Estimated by a model fitted to DFT

| formula | space group | case | functional | remark | result |
|---|---|---|---|---|---|
| α-quartz SiO2 | P3221 | Mg on Si's site next to Na on Si's site | surrogate HSE06 | shallow levels aren't counted | position of the +1/0 level above the VBM 1.53 eV |
| bixbyite Y2O3 | - | vacancy-mediated Sr_Y (V_Y partner) in the -4 charge state | estimated HSE06 | - | activation energy for migration 2.67 eV |
| diamond cubic Si | - | S_Si-Ni_i complex | surrogate HSE06 | shallow levels aren't counted | ε(+2/+1) referenced to the valence band edge 0.39 eV |
| wurtzite AlN | - | Na_Al-P_N complex | ML-HSE06 | - | binding energy evaluated at the conduction band's bottom -0.09 eV |
| wurtzite BeO | P63mc | F on O's site next to Ta on Be's site | estimated HSE06 | shallow levels aren't counted | E(-1/-2) − E_VBM 7.76 eV |
| 3C-SiC | - | complex of potassium substituting for carbon and a vacant silicon site | estimated HSE06 | - | association energy for K_C(-1) + v_Si(-1) → K_C–v_Si(-2) 4.38 eV |
| wurtzite GaN | - | nitrogen vacancy beside a Si_N substitution | ML-estimated HSE06 | - | binding energy of the complex formed via Si_N(+1) + v_N(+2) → Si_N–v_N(+3) 0.19 eV |
| theta-Al2O3 | - | Hf on Al's site next to Se on O's site | ML-predicted HSE06 | shallow levels aren't counted | +3/+2 charge-state transition energy above the VBM 0.55 eV |
| α-SnO | P4/nmm | 1NN complex of Li on the Sn sublattice with one N atom in place of a host O atom | surrogate HSE06 | shallow levels aren't counted | transition level above valence band (+1/0) 0.18 eV |
| zinc-blende GaP | - | missing P atom paired with a Co atom at an interstitial site | ML-HSE06 | shallow levels aren't counted | energy of the +2/0 transition above the valence band top 0.6 eV |
| zinc-blende GaAs | - | Ge_Ga substitution next to Ge replacing a Ga atom | ML-estimated HSE06 | - | pair binding energy for a Fermi level at the valence band's top -0.29 eV |
| rhombohedral LaAlO3 | - | oxygen on the lanthanum site beside cadmium substituting for aluminum | ML-estimated HSE06 | - | energy lowering upon pairing, Cd_Al(-1) + O_La(-2) → Cd_Al–O_La(-3) 0.37 eV |
| HfZrO4 | Pc | Si_Zr substitution paired with an O atom at an interstitial site, an ordered alloy | ML-predicted HSE06 | shallow levels aren't counted | energy of the +2/+1 transition above the valence band top 1.08 eV |
| bixbyite In2O3 | - | nearest-neighbour pair of the Cd-on-In substitution and Ni at an interstitial site | ML-estimated HSE06 | shallow levels aren't counted | ε(+2/+1) − E_V 0.03 eV |
| monoclinic HfO2 | - | nearest-neighbor pair of interstitial O and La on the Hf site | ML-estimated HSE06 | shallow levels aren't counted | transition level above valence band (-1/-3) 2.69 eV |
| GaSb | F-43m | C migration by the interstitial mechanism, zinc-blende, charge +2 | surrogate r2SCAN | - | migration barrier 0.65 eV |
| 2H-MoS2 | P63/mmc | Mg_Mo substitutional defect adjacent to a single Cl interstitial | ML-predicted HSE06 | - | equilibrium binding energy at the conduction band's bottom 1.02 eV |
| ZnTe | F-43m | mobile interstitial Ga in charge state 0, zinc-blende | ML-HSE06 | - | migration energy 1.01 eV |
| Si2N2O | Cmc21 | Al occupying one Si site paired with the Li-on-Si substitution at nearest-neighbour distance | ML-predicted HSE06 | - | energy gain upon Al_Si(-1) + Li_Si(-2) → Al_Si–Li_Si(-3) -0.98 eV |
| β-Si3N4 | - | single Li interstitial and a single O interstitial on neighbouring sites | surrogate HSE06 | shallow levels aren't counted | distance of the +1/-1 level below the conduction band 4.11 eV |
| hexagonal GeO2 | - | 1NN complex of the Mg_Ge substitutional defect with substitutional Ti on the Ge site | ML-predicted HSE06 | - | binding energy at E_F = the host's own trapped hole's level 0.37 eV |
| bixbyite Sc2O3 | - | interstitially diffusing Sn [0] | estimated r2SCAN | - | rate-limiting migration barrier 1.29 eV |
| hexagonal BN | - | La substitutional on B neighboring vanadium at an interstitial site | estimated hybrid DFT (HSE06) | - | binding energy (positive if they attract) (La_B(0) + vanadium_i(+2) → La_B–vanadium_i(+2)) 1.25 eV |
| fluorite CaF2 | - | mobile interstitial Sn, q = +2 | ML-predicted r2SCAN | - | migration barrier 1.66 eV |
| SiGe, ordered as zinc blende (the real alloy is random) | - | O on Ge's site next to Sn on Ge's site | ML-HSE06 | shallow levels aren't counted | position of the +1/0 level above the VBM 0.3 eV |
| WSe2 | - | Fe_i(+1), bulk 2H | ML-r2SCAN | - | migration energy 0.97 eV |
| HfSiO4 | I41/amd | Sn-on-Si substitution directly beside the Ge_Hf substitutional defect | surrogate HSE06 | shallow levels aren't counted | ε(+1/0) measured down from the conduction band edge 6.87 eV |
| InGaZnO4 | P2/m | substitutional Ge on the In site adjacent to one W atom in place of a host In atom, an ordered alloy | surrogate HSE06 | shallow levels aren't counted | energy of the +4/+3 transition above the valence band top 1.86 eV |
| Y3Al5O12 | Ia-3d | Cr interstitial in the +3 charge state, garnet | ML-estimated HSE06 | - | hopping barrier for long-range diffusion 1.18 eV |
| Ga2O3 | - | Cd_Ga–V_Ga pair carrying total charge -3, β-phase | ML-predicted HSE06 | - | migration enthalpy 2.04 eV |
| Ni | - | Sb on Ni moving with a neighbouring V_Ni, fcc | ML-predicted r2SCAN | - | migration barrier 1.3 eV |